ML-HSE06 predicts that HoKGe2H8N5 (C2/c) has a high-frequency polarizability α∞ of 21.8 Å³ per formula unit. ML-r²SCAN gives NpMgSrRhO6 (F-43m) a high-frequency polarizability α∞ of 18.0 Å³ per formula unit. ML-HSE06 predicts that CsSrN9 (C2/c) has a high-frequency polarizability α∞ of 15.9 Å³ per formula unit. ML-r2SCAN and r2SCAN+rVV10 gives Cs2CO3 (cesium carbonate) (C2/m) a high-frequency polarizability α∞ of 9.9 Å³ per formula unit. ML-HSE06 gives TiZr7Hf7O30 (I-4m2) a high-frequency polarizability α∞ of 49.5 Å³ per formula unit. ML-HSE06 gives K2MgMnVNiF12 (Pnma) a high-frequency polarizability α∞ of 16.3 Å³ per formula unit. ML-HSE06 gives Ba2Al2Si2O8Te (P-1) a high-frequency polarizability α∞ of 25.0 Å³ per formula unit. ML-r²SCAN gives HgK2O2 (I4/mmm) a high-frequency polarizability α∞ of 10.2 Å³ per formula unit.